Surrogate-model predictions

formula	symmetry	case	method	remark	result
quartz (SiO₂)	P3₂21, #154	Nb-on-Si substitution next to a P-on-Si substitution	ML-predicted HSE	-	binding energy of the complex (neutral defects, isolated defects minus complex) 2.23 eV
ferroelectric orthorhombic HfO₂	-	As-on-O substitution next to the Na interstitial	ML-HSE	-	binding energy of the complex (neutral defects, isolated defects minus complex) 3.64 eV
BN	F4̄3m, #216	Nb-on-B substitution next to the F interstitial	ML-HSE	shallow levels aren't counted	(+/0) donor level below the conduction band 2.35 eV
ordered Hf₀.₅Zr₀.₅O₂	Pc, #7	Hf monovacancy next to the Cu interstitial, ordered alloy structure	estimated HSE	shallow levels aren't counted	(2−/3−) triple acceptor level above the valence band 3.45 eV
alpha-Al₂O₃	-	Hf-on-Al substitution next to the Cu interstitial	ML-estimated HSE	-	binding energy of the complex (Fermi energy at mid-gap, isolated defects minus complex) -0.07 eV
wurtzite BeO	P63mc	Sb on Be's site next to interstitial Cu	ML-estimated HSE	-	binding energy of the complex ((Sb_Be-Cuᵢ) (q = -4) from Sb_Be (q = -3) + Cuᵢ (q = -1), isolated defects minus complex) 0.94 eV
zincite (ZnO)	-	Ag-on-Zn substitution next to a P-on-O substitution	surrogate HSE	-	binding energy of the complex (Fermi energy at mid-gap, isolated defects minus complex) 1.16 eV
InGaZnO₄	P2/m, #10	F-on-O substitution next to a K-on-Ga substitution, ordered alloy structure	ML-HSE	-	binding energy of the complex (Fermi energy at the conduction band edge, isolated defects minus complex) 1.49 eV
CuAu-type In₀.₅Ga₀.₅As	-	Y-on-In substitution next to an As monovacancy, ordered alloy structure	ML-estimated HSE	-	binding energy of the complex ((Y_In-V_As) (q = +1) from Y_In (q = 0) + V_As (q = +1), isolated defects minus complex) 0.24 eV
β-Ga₂O₃	C2/m, #12	Al-on-Ga substitution next to a N-on-O substitution	ML-HSE	-	binding energy of the complex ((Al_Ga-N_O) (q = -1) from Al_Ga (q = 0) + N_O (q = -1), isolated defects minus complex) -0.24 eV
bulk 2H-WS₂	-	interstitial Si (Siᵢ) diffusion, q = 0	ML-r²SCAN	-	migration barrier 0.96 eV
Cu2O	Pn-3m	C on O's site next to a vacancy of O	ML-predicted HSE	-	binding energy of the complex ((C_O-V_O) (q = -1) from C_O (q = -1) + V_O (q = 0), isolated defects minus complex) 0.2 eV
beta-Si₃N₄	P6₃/m, #176	O-on-N substitution next to a N self-interstitial	surrogate HSE	-	binding energy of the complex ((O_N-Nᵢ) (q = +1) from O_N (q = +1) + Nᵢ (q = 0), isolated defects minus complex) 0.54 eV
2H-MoS2	P63/mmc	Mg on Mo's site next to a vacancy of S	estimated HSE	-	binding energy of the complex ((Mg_Mo-V_S) (q = -2) from Mg_Mo (q = -2) + V_S (q = 0), isolated defects minus complex) 0.82 eV
monoclinic ZrO2	P21/c	Ga on Zr's site next to interstitial Co	ML-HSE	shallow levels aren't counted	(−/2−) double acceptor level above the valence band 4.84 eV
wurtzite GaN	P6₃mc, #186	C-on-N substitution next to an Y-on-Ga substitution	surrogate HSE	-	binding energy of the complex (neutral defects, isolated defects minus complex) 0.18 eV
diamond cubic Si	-	substitutional Bi next to the Na interstitial	ML-predicted HSE	-	binding energy of the complex ((Bi_Si-Naᵢ) (q = +2) from Bi_Si (q = +1) + Naᵢ (q = +1), isolated defects minus complex) -0.34 eV
rutile SnO₂	-	Ga-on-Sn substitution next to the Mn interstitial	ML-HSE	-	binding energy of the complex ((Ga_Sn-Mnᵢ) (q = +3) from Ga_Sn (q = 0) + Mnᵢ (q = +3), isolated defects minus complex) 2.14 eV
cubic ZnTe	-	La-on-Zn substitution next to a Lu-on-Zn substitution	surrogate HSE	-	binding energy of the complex ((La_Zn-Lu_Zn) (q = +2) from La_Zn (q = +1) + Lu_Zn (q = +1), isolated defects minus complex) -0.18 eV
CdTe	F-43m	C migration by the vacancy mechanism, zinc-blende, on Te's site, paired with a vacancy of Te, charge +2	surrogate r²SCAN	-	migration barrier 1.32 eV
Ge	Fd-3m	Re migration by the interstitial mechanism, diamond-cubic, charge +1	estimated r²SCAN	-	migration barrier 1.03 eV
fluorite CaF₂	-	Na-on-Ca substitution next to a Ni-on-Ca substitution	ML-estimated HSE	shallow levels aren't counted	(0/−) acceptor level above the valence band 1.91 eV
zinc-blende ZnS	F4̄3m, #216	N-on-S substitution next to a Na-on-Zn substitution	estimated HSE	-	binding energy of the complex ((N_S-Na_Zn) (q = -2) from N_S (q = -1) + Na_Zn (q = -1), isolated defects minus complex) -0.24 eV
3C-SiC	F4̄3m, #216	B-on-Si substitution next to a Cl-on-C substitution	ML-estimated HSE	shallow levels aren't counted	(2+/+) double donor level above the valence band 1.91 eV